A fitted model's guesses (not simulated directly):

[ML-r²SCAN+U] monoclinic ThV2O7 in P21/m: energy separation to the next valence band of the same spin = 0.004 eV
[ML-DFT (r2SCAN)] Ba3NaNpTe4S2 in R-3c: energy separation to the next valence band of the same spin = 0.015 eV
[ML-DFT (r2SCAN)] GdY2PO7 in Pmn21: energy separation to the next valence band of the same spin = 0.004 eV
[ML-DFT (r2SCAN)] Tl2PuO4 in I4/mmm: energy separation to the next valence band of the same spin = 0.394 eV
[ML-r²SCAN+U] monoclinic CaCr3O(AsO4)3 in P21/m: energy separation to the next valence band of the same spin = 0.024 eV
[ML-r²SCAN+U] AgCrF4 in Pmna: energy separation to the next valence band of the same spin = 0.011 eV
[ML-r²SCAN+U] triclinic CoCr3P6V2O24 in P1: energy separation to the next valence band of the same spin = 0.084 eV
[ML-DFT (r2SCAN)] Li5NpN4 in Pbcm: energy separation to the next valence band of the same spin = 0.013 eV
[ML-DFT (r2SCAN)] monoclinic Cs2ZnPu3O12 in C2/m: energy separation to the next valence band of the same spin = 0.330 eV
[ML-DFT (r2SCAN)] Li4MgNp3N8 in R-3m: energy separation to the next valence band of the same spin = 0.066 eV
[ML-DFT (r2SCAN)] RbSrRuF6 in C2: energy separation to the next valence band of the same spin = 0.013 eV
[ML-r²SCAN+U] tetragonal TlCrTaO6 in P42nm: energy separation to the next valence band of the same spin = 0.002 eV
[ML-r²SCAN+U] tetragonal NiSc2O5 in P42/mbc: energy separation to the next valence band of the same spin = 0.004 eV
[ML-r²SCAN+U+rVV10] monoclinic KLiPuCl5 in C2/c: energy separation to the next valence band of the same spin = 0.008 eV
[ML-r²SCAN+rVV10] hexagonal Na2OsO3 in P63/m: energy separation to the next valence band of the same spin = 0.000 eV
[ML-DFT (r2SCAN)] orthorhombic LaCrOS2 in Pnma: energy separation to the next valence band of the same spin = 0.065 eV
[ML-r²SCAN+U] hexagonal La2Mn6VSb2O25 in P63/m: energy separation to the next valence band of the same spin = 0.007 eV
[ML-DFT (r2SCAN)] monoclinic CaEu(CN2)Br2 in Cm: energy separation to the next valence band of the same spin = 0.001 eV
[ML-r²SCAN+rVV10] Cs2YGdS4 in P-3m1: energy separation to the next valence band of the same spin = 0.000 eV
[ML-r²SCAN+U] triclinic Ni3Fe4(NbO4)6 in P-1: energy separation to the next valence band of the same spin = 0.017 eV
[ML-r²SCAN+U] cubic CaIrSb2O8 in P213: energy separation to the next valence band of the same spin = 0.004 eV
[ML-r²SCAN+U] K2TlNiF6 in R-3: energy separation to the next valence band of the same spin = 0.987 eV
[ML-r²SCAN+U] SrCo2(PO4)2 in R-3: energy separation to the next valence band of the same spin = 0.026 eV
[ML-r²SCAN+U] monoclinic CaScMn2Zn6O11 in C2/c: energy separation to the next valence band of the same spin = 0.025 eV
[ML-r²SCAN+rVV10] monoclinic K3GdCl6 in C2: energy separation to the next valence band of the same spin = 0.013 eV
[ML-r²SCAN+rVV10] monoclinic Cu3(TeO3)2N2 in C2/m: energy separation to the next valence band of the same spin = 0.042 eV
[ML-DFT (r2SCAN)] Sr2Ag3US6 in C2/m: energy separation to the next valence band of the same spin = 0.093 eV
[ML-r²SCAN+U+rVV10] monoclinic Mn2Zn3SeF11 in P21: energy separation to the next valence band of the same spin = 0.039 eV
[ML-r²SCAN+rVV10] orthorhombic osmium tetrachloride (OsCl4) in Cmce: energy separation to the next valence band of the same spin = 0.008 eV
[ML-r²SCAN+U] rhombohedral NiSn(PO4)2 in R3: energy separation to the next valence band of the same spin = 0.006 eV
[ML-r²SCAN+U] orthorhombic KTcMo3As2O16 in Ibam: energy separation to the next valence band of the same spin = 0.003 eV
[ML-DFT (r2SCAN)] monoclinic Ag2CoH2F8 in C2/m: energy separation to the next valence band of the same spin = 0.067 eV